Estimated by a model fitted to DFT

With ML-estimated r2SCAN+rVV10, we obtain for Fm-3m HfN(100) on Pm-3n Mo3Ge(100) a separation work of 3.03 J m⁻².

Calculations on trigonal Te(101̄0) with a cubic TiN(100) overlayer with ML-estimated r2SCAN+rVV10 (remark: this method failed a lab check: work of separation) yield a separation work of 0.72 J m⁻².